Within ML-r2SCAN, V<sub>4</sub>Ge<sub>3</sub>Rh [P4/mmm] is found to have a quasi-static Q<sub>LSPR</sub> (−ε<sub>1</sub>/ε<sub>2</sub>) at 633 nm of 0.04.